# A fitted model's guesses for materials that may not exist

1. MgGa2GeN4 (I-42m), S on N's site: ML-HSE (remark: further charges may be stable) ε(0/+) − E_v 3.42 eV
2. barium selenide (BaSe) (Fm-3m, cubic), Se_i: ML-HSE (remark: further charges may be stable) ε(0/+) − E_v 0.33 eV
3. ScInO3 (R-3, rhombohedral), Va_O: ML-DD-RSH-CAM (remark: further charges may be stable) ε(0/+) − E_v 3.80 eV
4. K6ZnSe4 (P63mc, hexagonal), K_Se: ML-HSE (remark: further charges may be stable) ε(0/+) − E_v 2.32 eV